Estimated by a model fitted to DFT

Task: estimate the ML-r2SCAN+rVV10 result for P-3m1 Mg3Sb2(10-11) on Fm-3m SnF3(100).
Answer: W$_{sep}$ 0.58 J m-2

Q: What does ML-r2SCAN+rVV10 give for a F-43m Li$_2$AgSb(110)/Fm-3m SrF$_2$(110) junction?
A: The W$_{sep}$ is 0.67 J m-2.

Task: estimate the ML-r2SCAN+rVV10 result for Ni$_2$Si(100) with a W(110) overlayer (remark: this method has passed no lab check, and failed one on pairs that react).
Answer: W$_{sep}$ 4.39 J m-2

Q: What does ML-r2SCAN+rVV10 give for a Fm-3m Al(110)/Cmmm Ta$_5$B$_6$(010) junction?
A: The W$_{sep}$ is 3.24 J m-2.

Q: What does ML-r2SCAN+rVV10 give for a P6$_3$/mmc Cd(10-10)/Pm-3m YPd$_3$(110) junction?
A: The W$_{sep}$ is 2.99 J m-2.

Q: What does ML-r2SCAN+rVV10 give for a Fm-3m Ni(111)/I4/mcm Ta$_5$Si$_3$(110) junction?
A: The W$_{sep}$ is 4.47 J m-2.

Task: estimate the ML-r2SCAN+rVV10 result for a F-43m SiGe(110)/Fm-3m LaN(100) junction.
Answer: W$_{sep}$ 1.33 J m-2

Task: estimate the ML-r2SCAN+rVV10 result for a Fm-3m YH$_2$(110)/Fm-3m Cs$_2$SnCl$_6$(110) junction (remark: this method failed a lab check: work of separation).
Answer: W$_{sep}$ 1.43 J m-2

Task: estimate the ML-r2SCAN+rVV10 result for a P-3m1 Sc$_2$C(0001)/I4/mmm In(101) junction.
Answer: W$_{sep}$ 2.57 J m-2

Task: estimate the ML-r2SCAN+rVV10 result for a P6$_3$/mmc Zr$_2$InN(10-10)/P-3m1 SnSe$_2$(0001) junction (remark: this method failed a lab check: work of separation).
Answer: W$_{sep}$ 1.62 J m-2

Q: What does ML-r2SCAN+rVV10 give for P6/mmm YSi2(10-10) on P42/ncm AuBr(001) (remark: this method failed a lab check: work of separation)?
A: The W$_{sep}$ is 0.29 J m-2.

Q: What does ML-r2SCAN+rVV10 give for Ta-terminated Ta$_2$N(0001) with an Au(001) overlayer (remark: this method has passed no lab check, and failed one on pairs that react)?
A: The W$_{sep}$ is 4.51 J m-2.

Q: What does ML-r2SCAN+rVV10 give for a R-3m PtCoO$_2$(0001)/Fm-3m Pd(100) junction?
A: The W$_{sep}$ is 4.85 J m-2.

Q: What does ML-r2SCAN+rVV10 give for an Im-3m Na(110)/C2/m CuAl(11-2) junction?
A: The W$_{sep}$ is 1.25 J m-2.

Q: What does ML-r2SCAN+rVV10 give for a P6$_3$/mmc Sc$_2$O$_2$S(0001)/P4$_2$/mnm SnO$_2$(100) junction?
A: The W$_{sep}$ is 1.8 J m-2.

Task: estimate the ML-r2SCAN+rVV10 result for a F-43m GaN (100)/R-3m RbLaS2 (10-14) junction.
Answer: W$_{sep}$ 2.13 J m-2